These calculated values have been blurred a little, so none is exact

| Crystal | Symmetry | Case | Theory | Remark | Result |
|---|---|---|---|---|---|
| InP | - | As_P–V_P pair [+1], zinc-blende | approximate r2SCAN | - | migration barrier (in all three dimensions) 2.27 eV |
| GaP | - | S in interstitial configuration in charge state 0, zinc-blende | approximate r2SCAN | - | activation energy for migration (in all three dimensions) 0.79 eV |
| tetragonal SrTiO3 | - | Ge interstitial, q = +4 | approximate r2SCAN | - | rate-limiting migration barrier (in all three dimensions) 0.92 eV |
| SiC | F-43m | interstitial Be atoms with charge +2, 3C | approximate r2SCAN | - | hopping barrier for long-range diffusion (in all three dimensions) 2.38 eV |
| Si2N2O | - | interstitial W atom, q = +2, orthorhombic, unpaired electrons: 2 | approximate HSE06 | If the spin changes on the way, to 4 unpaired electrons, the barrier in r2SCAN could be as low as 0.76 eV; If the spin changes on the way, to 4 unpaired electrons, the barrier in HSE06 could be as low as 0.77 eV | energy barrier for diffusion (excluding formation) (along [0 0 1]) 0.63 eV |
| WS2 | P63/mmc | migration of interstitial Si, bulk 2H, charge 0 | approximate r2SCAN | - | migration barrier (within the (0 0 1) plane) 0.53 eV |
| GaSb | F-43m | Ge_Ga–V_Ga complex carrying total charge -2, zinc-blende | approximate r2SCAN | - | long-range migration barrier (in all three dimensions) 1.62 eV |
| BN | - | interstitial Br in charge state -1, zinc-blende | approximate HSE06 | - | diffusion barrier (in all three dimensions) 4.67 eV |
| W | Im-3m | vacancy-mediated Ti diffusion, bcc, on W's site, paired with a vacancy of W | approximate r2SCAN | - | migration barrier (in all three dimensions) 1.84 eV |
| Al2O3 | C2/m | Ru(i)^+1, θ-phase, unpaired electrons: 1 | approximate HSE06 | - | migration enthalpy (along [0 1 0]) 0.51 eV |
| HfO2 | - | P in interstitial configuration carrying total charge +5, polar orthorhombic | approximate r2SCAN | - | migration barrier (along [0 0 1]) 1.63 eV |
| Y2O3 | Ia-3 | interstitial Sn in the +4 charge state, bixbyite | approximate r2SCAN | - | kinetic barrier to long-range diffusion (in all three dimensions) 2.34 eV |
| TiO2 | - | P in interstitial configuration carrying total charge +5, anatase | approximate r2SCAN | - | activation energy for migration (in all three dimensions) 2.23 eV |
| orthorhombic YF3 | - | +1 state of interstitial H | approximate HSE06 | - | kinetic barrier to long-range diffusion (within the (0 1 0) plane) 0.52 eV |
| germanium | - | interstitially diffusing Mo in charge state +1, unpaired electrons: 1 | approximate r2SCAN | The search reached its limit of time before it had tried every likely hop, so a lower path is likelier than usual; The program warned of excitonic_instability at the lowest form or on the highest hop, so an electronic state may not be the lowest; If the spin changes on the way, to 3 unpaired electrons, the barrier in r2SCAN could be as low as 0.68 eV; If the spin changes on the way, to 5 unpaired electrons, the barrier in r2SCAN in the smaller cell could be as low as 0.83 eV | rate-limiting migration barrier (in all three dimensions) 1.21 eV |
| YOF | - | Mn interstitial, q = +2, rhombohedral, unpaired electrons: 5 | approximate r2SCAN | In r2SCAN the search met a form with two or more host atoms on other elements' sites, 2.6 eV under the path's top | migration barrier (within the (0 0 1) plane) 3.04 eV |
| fcc Ir | - | vacancy-mediated Pt_Ir (V_Ir partner) | approximate r2SCAN | - | hopping barrier for long-range diffusion (in all three dimensions) 2.18 eV |
| SnO2 | P42/mnm | Ta atom at an interstitial site [+3], rutile | approximate HSE06 | At the lowest form or the saddle a carrier is only weakly bound, and spreads over much of the supercell | kinetic barrier to long-range diffusion (within the (0 0 1) plane) 1.92 eV |
| AlAs | - | Fe on interstitial sites [+1], zinc-blende, unpaired electrons: 3 | approximate r2SCAN | - | migration barrier (in all three dimensions) 0.17 eV |
| GeO2 | - | Cl interstitial, q = -1, rutile | approximate HSE06 | In r2SCAN a form with the displaced host atom further from the guest, or the host further rearranged, lies up to 0.3 eV below the lowest compact form | energy barrier for diffusion (excluding formation) (along [0 0 1]) 0.32 eV |
| zinc-blende BAs | - | +2 state of Mg(i) | approximate r2SCAN | - | migration barrier (in all three dimensions) 2.11 eV |
| α-quartz SiO2 | - | P interstitial carrying total charge -1 | approximate r2SCAN | - | migration barrier (along [0 0 1]) 0.7 eV |
| Cu2O | Pn-3m | interstitial Al atoms carrying total charge +3, cuprite | approximate r2SCAN | r2SCAN's barrier changed by +0.39 eV from the smaller supercell to the larger, so it may not be converged in the cell's size; The lowest form's or the saddle's largest moves, in the smaller cell and then in HSE06, add up to over 0.8 Å, so HSE06's value is less sure | hopping barrier for long-range diffusion (in all three dimensions) 1.05 eV |
| wurtzite ZnO | - | -2 state of Cd(Zn) diffusing via V(Zn) | approximate r2SCAN | - | diffusion barrier (in all three dimensions) 0.84 eV |
| InGaAs2 | - | diffusing C interstitials in the +2 charge state, ordered zinc-blende | approximate HSE06 | - | rate-limiting migration barrier (within the (0 0 1) plane) 1.4 eV |
| MgO | Fm-3m | interstitial Al atoms, q = +3, rock-salt | approximate r2SCAN | - | diffusion barrier (in all three dimensions) 1.1 eV |